Surrogate-model predictions

With estimated HSE06, we obtain for K on Ga's site next to Ti on Ga's site in wurtzite GaN [P63mc] a binding energy (positive if they attract) (K_Ga(-1) + Ti_Ga(+1) → K_Ga–Ti_Ga(0)) of 0.95 eV.
Calculations on Ga on Ge's site next to Li on Ge's site in zinc-blende SiGe [F-43m] (an ordered alloy) with surrogate HSE06 yield a binding energy when E_F lies at the valence band's top of 0.5 eV.